Calculated results with some random noise added

We ran approximate HSE06 on a C interstitial complexed with a C interstitial in 4H-SiC [P63mc] and found that its Eb (neutral defects, energy cost of separating the pair) is 5.53 eV.
We ran approximate HSE06 on an O vacancy complexed with Y substituting for La in hexagonal La2O3 and found that its Eb (neutral defects, energy cost of separating the pair) is 0.41 eV.
We ran approximate HSE06 on As substituting for Si complexed with As substituting for Si in alpha-quartz SiO2 and found that its Eb (As(Si)• + As(Si)• -> (As(Si)–As(Si))••, energy cost of separating the pair) is -0.67 eV.
We ran approximate HSE06 on Zn substituting for Ga complexed with O substituting for As in zinc blende GaAs [F-43m] and found that its Eb (neutral defects, energy cost of separating the pair) is 1.6 eV.
We ran approximate HSE06 on the divacancy in cubic diamond (C) and found that its Eb (V(C)• + V(C)• -> (V(C)–V(C))••, energy cost of separating the pair) is 3.41 eV.
When Sc on Hf's site next to a vacancy of O in HfZrO4 [Pc] (an ordered alloy) is calculated with approximate HSE06, the Eb (Fermi level in the middle of the gap, energy cost of separating the pair) is 0.52 eV.
When Zr substituting for Al complexed with Mg substituting for Al in corundum (Al2O3) is calculated with approximate HSE06, the Eb (Fermi level at the valence band maximum, energy cost of separating the pair) is -0.29 eV.
We ran approximate HSE06 on H at an interstitial site complexed with O substituting for N in hexagonal GaN and found that its Eb (neutral defects, energy cost of separating the pair) is 2.29 eV.
We ran approximate HSE06 on a Si vacancy complexed with O on the N site in orthorhombic Si2N2O [Cmc21] (remark: O_N–v_Si can rearrange into a lower defect; the host may rearrange around v_Si(-2); v_Si can rearrange into a lower defect) and found that its Eb (O(N)• + V(Si)′′ -> (O(N)–V(Si))′, energy cost of separating the pair) is 4.31 eV.
We ran approximate HSE06 on Mg on Ga's site next to interstitial Ga in beta-Ga2O3 [C2/m] and found that its Eb (Mg(Ga)′ + Ga(i)• -> (Mg(Ga)–Ga(i))×, energy cost of separating the pair) is 0.65 eV.
We ran approximate HSE06 on W substituting for Hf complexed with Sr substituting for Hf in monoclinic HfO2 [P21/c] (remark: the host may rearrange around Sr_Hf–W_Hf(+2); the host may rearrange around Sr_Hf(0)) and found that its Eb (Sr(Hf)× + W(Hf)•• -> (Sr(Hf)–W(Hf))••, energy cost of separating the pair) is 0.38 eV.
We ran approximate HSE06 on La substituting for Zr complexed with Al substituting for Si in tetragonal ZrSiO4 [I41/amd] and found that its Eb (Al(Si)′ + La(Zr)′ -> (Al(Si)–La(Zr))′′, energy cost of separating the pair) is -0.58 eV.
When a vacancy of Ga next to interstitial H in zinc-blende GaSb [F-43m] is calculated with approximate HSE06, the Eb (Fermi level in the middle of the gap, energy cost of separating the pair) is 1.44 eV.
When an Al vacancy complexed with B substituting for Al in wurtzite AlN [P63mc] is calculated with approximate HSE06 (remark: B_Al–v_Al can rearrange into a lower defect; v_Al can rearrange into a lower defect), the Eb (B(Al)× + V(Al)′′ -> (B(Al)–V(Al))′′, energy cost of separating the pair) is 0.47 eV.
When P on the In site complexed with N substituting for P in zinc blende InP [F-43m] is calculated with approximate HSE06, the Eb (N(P)× + P(In)× -> (N(P)–P(In))×, energy cost of separating the pair) is 1.02 eV.
When a substitutional P atom complexed with a substitutional As atom in Ge-I is calculated with approximate HSE06, the Eb (As(Ge)• + P(Ge)• -> (As(Ge)–P(Ge))••, energy cost of separating the pair) is -0.82 eV.
When Sn substituting for Ga complexed with Li substituting for Zn in monoclinic InGaZnO4 (indium gallium zinc oxide) [P2/m] (long-range-ordered alloy) is calculated with approximate HSE06, the Eb (Fermi level in the middle of the gap, energy cost of separating the pair) is 0.47 eV.
When an O interstitial complexed with Sn substituting for In in cubic In2O3 is calculated with approximate HSE06, the Eb (Sn(In)• + O(i)• -> (Sn(In)–O(i))••, energy cost of separating the pair) is -0.78 eV.
When a Zn vacancy complexed with Na substituting for Zn in cubic ZnS is calculated with approximate HSE06 (remark: the host may rearrange around Na_Zn–v_Zn(0); Na_Zn–v_Zn can rearrange into a lower defect), the Eb (neutral defects, energy cost of separating the pair) is 1.42 eV.
When As on Ge's site next to Ga on Ge's site in rutile GeO2 [P42/mnm] is calculated with approximate HSE06, the Eb (Fermi level at the valence band maximum, energy cost of separating the pair) is -0.13 eV.
We ran approximate HSE06 on a substitutional Se atom complexed with a substitutional Bi atom in Si-I and found that its Eb (Bi(Si)× + Se(Si)× -> (Bi(Si)–Se(Si))×, energy cost of separating the pair) is 1.06 eV.
We ran approximate HSE06 on Sc substituting for Zr complexed with N substituting for O in monoclinic ZrO2 (remark: N_O–Sc_Zr(+4) may not be converged) and found that its Eb (N(O)••••• + Sc(Zr)′ -> (N(O)–Sc(Zr))••••, energy cost of separating the pair) is 1.3 eV.
When a Si vacancy complexed with P substituting for Si in tetragonal HfSiO4 [I41/amd] is calculated with approximate HSE06 (remark: P_Si–v_Si(-3) may not be converged; P_Si–v_Si can rearrange into a lower defect; v_Si(-4) may not be converged; v_Si can rearrange into a lower defect), the Eb (Fermi level in the middle of the gap, energy cost of separating the pair) is 0.72 eV.
We ran approximate HSE06 on Na substituting for Cd complexed with Na substituting for Cd in zinc blende CdTe (remark: a lower state of Na_Cd–Na_Cd(0) may be missing) and found that its Eb (Fermi level at the valence band maximum, energy cost of separating the pair) is 1.12 eV.